# Output of a DFT surrogate

melt-quenched amorphous Ta₂O₅-GeO₂-Bi₂O₃ (33.3 mol% GeO₂ and 2.5 mol% Bi₂O₃, balance Ta₂O₅) | ML-r2SCAN+rVV10 (remark: a learned potential made the glass) | E_form: -2.8 eV atom⁻¹
AgAuAl [F4̄3m, No. 216], (1 1 0)-oriented surface | ML-r²SCAN | WF: 4.6 eV
ZrRuSi on AlP(001) | ML-r²SCAN | specific interfacial energy: 0.8 J m-2
Zr₂AlSi₂ [C2/c, No. 15], neutral V_Si defect, Si-rich regime | ML-r²SCAN | defect formation energy: 1.9 eV
cubic Th(100)/hexagonal BN(0001) interface | ML-r2SCAN+rVV10 with HSE06 band edges (remark: this method failed a lab check) | n-type barrier height: 1.5 eV
Cu₂In₂SeS₃ [C2, No. 5], Hᵢ defect | an ML model of the study of a defect (r2SCAN, against HSE06's band edges) (remark: further charges may be stable) | E_f(defect) at E_F = (E_V + E_C)/2 for the most favorable chemical potentials: 1.4 eV
Sc₁₀Cu₃Si₃ [I2₁3, No. 199], neutral V_Sc defect, Sc-rich regime | ML-r²SCAN | defect formation energy: 1.7 eV
CdTa2O6 [Pbcn] | ML-r²SCAN | modulus of rigidity (G): 60 GPa
C12H9NO4S2 [P-1] | ML-r2SCAN and r2SCAN+rVV10 | static dielectric constant ε_0: 4.4
silver [C2/m, No. 12], dilute Cu dopant | ML-r2SCAN+rVV10 | dissolution energy from the elemental solute: 0.4 eV
Ti₄SiC₂ [Cmcm, No. 63], (1 5 0)-oriented surface | an ML model of the study of adsorption in HSE06+D4 (starting from r2SCAN's structures) | ΔE_F* (HSE06+D4): -2.8 eV
SrRuH₈ [I4mm, No. 107], T = 300 K | ML-r²SCAN | isotopically pure lattice thermal conductivity: 2.7 W/m·K